Surrogate-model predictions

ML-predicted r2SCAN+rVV10 predicts that Ca$_{2}$Si(100) covered by HoRh(110) (remark: this method failed a lab check: work of separation) has a work of separation W$_{sep}$ of 1.37 J/m^2.
ML-predicted r2SCAN+rVV10 gives the La(001)–zircon-structured YVO$_{4}$(110) interface (remark: this method failed a lab check: a work of adhesion's change between two substrates) a work of separation W$_{sep}$ of 1.49 J/m^2.
ML-predicted r2SCAN+rVV10 gives IrGe(001) covered by Pd$_{3}$Sn(100) a work of separation W$_{sep}$ of 3.21 J/m^2.
ML-predicted r2SCAN+rVV10 predicts that the Ru(0001)–scheelite-structured SrMoO$_{4}$(001) interface (remark: this method failed a lab check: a work of adhesion's change between two substrates) has a work of separation W$_{sep}$ of 0.99 J/m^2.
ML-predicted r2SCAN+rVV10 gives I-43d Y2C3(100) on Pm-3m ErMg(100) a work of separation W$_{sep}$ of 2.66 J/m^2.
ML-predicted r2SCAN+rVV10 predicts that hexagonal C(0001) covered by Bi(01$\bar{1}$2) has a work of separation W$_{sep}$ of 0.29 J/m^2.
ML-predicted r2SCAN+rVV10 predicts that CuAu(001) covered by Mg(10$\bar{1}$0) has a work of separation W$_{sep}$ of 2.65 J/m^2.
ML-predicted r2SCAN+rVV10 gives Pm-3m CoGa(110) on P42/mnm CoGa3(100) a work of separation W$_{sep}$ of 2.58 J/m^2.